ML-r²SCAN+rVV10 predicts that CsPaCl6 in Amm2 has a hole mass of 3.22 m_e.
ML-r²SCAN+U predicts that Y2ZnMnO6 in P21/c has a hole mass of 2.60 m_e.
ML-r²SCAN+rVV10 predicts that Sr3Sc4O9 in P-4m2 has a hole mass of 2.53 m_e.
ML-r²SCAN+rVV10 gives C12H9BrN2 in C2/m a hole mass of 5.5 m_e.
ML-r2SCAN predicts that CuPbF6 in P-31c has a hole mass of 4.9 m_e.
ML-r²SCAN+U gives Y3Mg6FeW3O19 in P4bm a hole mass of 12.5 m_e.
ML-r2SCAN predicts that K2La2CrMo3O16 in Ima2 has a hole mass of 10.0 m_e.
ML-r2SCAN gives Sr2Ca(PS4)2 in R-3m a hole mass of 1.02 m_e.
ML-r²SCAN+rVV10 predicts that TlDyP2Se6 in P21 has a hole mass of 1.04 m_e.
ML-r2SCAN gives TlSrRhF6 in Imma a hole mass of 5.2 m_e.
ML-r2SCAN gives Cs2TcCl6 in P-3m1 a hole mass of 5.3 m_e.
ML-r²SCAN+rVV10 gives Cs2KSn3Sb3 in Cmc21 a hole mass of 0.59 m_e.
ML-r²SCAN+rVV10 gives C9H6IN in Cc a hole mass of 5.4 m_e.
ML-r2SCAN predicts that ZrGeF6 in Fm-3m has a hole mass of 0.86 m_e.
ML-r²SCAN+U predicts that SbMnO(PO4) in P-1 has a hole mass of 12.9 m_e.
ML-r²SCAN+U gives Ag2GeO3 in P63mc a hole mass of 2.69 m_e.
ML-r2SCAN predicts that RbPb2F5 in Immm has a hole mass of 3.07 m_e.
ML-r²SCAN+rVV10 gives Cs3MoF6 in Fm-3m a hole mass of 30.2 m_e.
ML-r2SCAN gives Na2Nb8Sb3AuO23 in Amm2 a hole mass of 3.5 m_e.
ML-r²SCAN+rVV10 gives Na2SrPbCl6 in R3 a hole mass of 5.8 m_e.
ML-r2SCAN predicts that Li2CdF4 in Pc has a hole mass of 6.2 m_e.
ML-r²SCAN+rVV10 predicts that BaAs2Te4 in Fdd2 has a hole mass of 1.37 m_e.
ML-r²SCAN+U predicts that CaV6O11 in Cc has a hole mass of 5.9 m_e.
ML-r2SCAN gives RbPdCr2O8 in P-3 a hole mass of 5.0 m_e.